Learned estimates of DFT results for materials that may not exist (not first-principles results).

| Crystal | Space group | System | Functional | Remark | (0/-) level relative to the valence band maximum [eV] |
|---|---|---|---|---|---|
| cadmium diphosphide | No. 14 | carbon-on-cadmium substitution | ML-HSE | further charges may be stable | 1.2 |
| lithium hexafluoroantimonate | No. 148 | barium-on-antimony substitution | ML-HSE | further charges may be stable | 3.1 |
| zinc sulfide | No. 186 | iron-on-zinc substitution | ML-HSE | further charges may be stable | 3.0 |
| alumina | No. 167 | magnesium-on-aluminum substitution | ML-PBE0 | further charges may be stable | 1.2 |
| Mg2ZnTe3 | Cmc21 | In on Zn's site | ML-DD-RSH-CAM | further charges may be stable | 2.6 |
| Sr2YUS6 | No. 14 | bismuth-on-sulfur substitution | ML-r2SCAN+rVV10 with HSE06 band edges | further charges may be stable | 1.6 |
| Y3ONS2 | No. 12 | zinc-on-yttrium substitution | ML-r2SCAN with HSE06 band edges | further charges may be stable | 0.9 |
| cobalt(II) oxide | No. 62 | lithium-on-cobalt substitution | ML-HSE | further charges may be stable | 0.3 |